Rough figures, taken from calculations and perturbed at random.

The conduction-band edge of Si0.90625Sn0.09375 above that of Ge for a Ge/Si0.90625Sn0.09375 heterostructure, coherently strained to (001)-oriented Ge, according to approximate HSE06 + spin-orbit coupling, is -0.80 eV.
The approximate DFT-HSE06 functional places the highest TS energy among impurity hops for the Cu–vacancy pair moving on the Ca sublattice in calcium fluoride (CaF2) (#225, fluorite-type, 2- charge state, unpaired electrons: 1) at 0.9 eV.
The predicted binding energy (positive = bound) for (Ca_Hf-N_O)^+1 formed from Ca_Hf^-2 + N_O^+3 for Ca_Hf-N_O in monoclinic hafnium oxide (#14) (remark: the host may rearrange around N_O(+3)), using approximate DFT-r2SCAN, is 2.15 eV.
Estimated energy change on moving the impurity from the main interface site to the Al site in the second atomic layer of Al0.25Ga0.75As for substitutional Be on the Al or Ga site at the Al0.25Ga0.75As/GaAs(001) heterointerface (1.56×10¹⁴ cm⁻²) (approximate DFT-r2SCAN): 0.0 eV.
Approximate DFT-r2SCAN | C_O-Sr_Hf in ordered Hf0.5Zr0.5O2 (#7, atomically ordered alloy) | (-3/-4) level relative to the valence band maximum | 2.9 eV
Using approximate dielectric-dependent hybrid + spin-orbit coupling, we find that the conduction-band edge of β-Al0.75Ga1.25O3 above that of β-Al0.25Ga1.75O3 for a β-Al0.25Ga1.75O3/β-Al0.75Ga1.25O3 heterostructure, coherently strained to (−201)-oriented β-Al0.75Ga1.25O3 is 0.45 eV.
The predicted binding energy (positive = bound) for (B_C-Sc_Si)^0 formed from B_C^0 + Sc_Si^0 for B_C-Sc_Si in 4H-silicon carbide (remark: B_C–Sc_Si can rearrange into a lower defect), using approximate DFT-r2SCAN, is about 1.51 eV.
For La_Hf-P_Si in zircon-type hafnium silicate, we find the approximate DFT-HSE06 metastable (0/-1) level's depth below the conduction band minimum to be 0.78 eV.
Property: valence-band edge of AlAs0.6875Sb0.3125 above that of GaAs; system: an AlAs0.6875Sb0.3125/GaAs heterostructure, coherently strained to (001)-oriented GaAs; approximate HSE06 + spin-orbit coupling value: about 0.06 eV.
The entry for migration of the W interstitial in yttrium oxyfluoride (YOF) (#166, rhombohedral, 2+ charge state) (remark: In r2SCAN the search met a form with two or more host atoms on other elements' sites, 3.1 eV under the path's top) records the approximate DFT-HSE06 2D migration barrier in the (0 0 1) plane as 4.73 eV.
Entry for Mn in place of Al or Ga at the interface of Al0.25Ga0.75As on GaAs(001) (1.56×10¹⁴ per cm²): approximate DFT-r2SCAN ΔE_seg (Al0.25Ga0.75As bulk → interface) = about 0.03 eV.
